Surrogate-model predictions

Hf3Te2(001) (I4/mmm) covered by Ti8C5(01-12) (R-3m) by ML-estimated r²SCAN+rVV10 → ideal work of separation 0.9 J m⁻²
SrO2(001) (I4/mmm) covered by VNi3(112) (I4/mmm) by ML-estimated r²SCAN+rVV10 (remark: this method failed a lab check: work of separation) → ideal work of separation 4.2 J m⁻²
Au(111) on Mo-ended SrMoO3(001) (cubic perovskite structure) by ML-estimated r²SCAN+rVV10 (remark: this method has passed no lab check, and failed one on pairs that react) → ideal work of separation 1.6 J m⁻²
AgCd2GaS4(110) (Pmn21) covered by DyH2(111) (Fm-3m) by ML-estimated r²SCAN+rVV10 (remark: this method failed a lab check: work of separation) → ideal work of separation 1.2 J m⁻²
P21/m HfTe3(001) on Pm-3m BaMoO3(110) by ML-estimated r²SCAN+rVV10 → ideal work of separation 0.7 J m⁻²
Co2B(101) (I4/mcm) covered by ZrPtGe(100) (Pnma) by ML-estimated r²SCAN+rVV10 → ideal work of separation 4.4 J m⁻²
Pnma CoB(110) on P6/mmm VB2(10-12) by ML-estimated r²SCAN+rVV10 → ideal work of separation 5.3 J m⁻²
Ti2GaC(0001) (P63/mmc) covered by V3S(101) (I-42m) by ML-estimated r²SCAN+rVV10 → ideal work of separation 3.9 J m⁻²
KPrO2(0001) (R-3m) covered by LaOF(101) (P4/nmm) by ML-estimated r²SCAN+rVV10 → ideal work of separation 0.3 J m⁻²
FePt(001) (P4/mmm) covered by NbGe2(0001) (P6222) by ML-estimated r²SCAN+rVV10 → ideal work of separation 4.4 J m⁻²
Pm-3m CuAu3(110) on Fm-3m ScS(100) by ML-estimated r²SCAN+rVV10 → ideal work of separation 1.7 J m⁻²
BaMg2P2(0001) (P-3m1) covered by PdAs2(111) (Pa-3) by ML-estimated r²SCAN+rVV10 (remark: this method failed a lab check: work of separation) → ideal work of separation 1.7 J m⁻²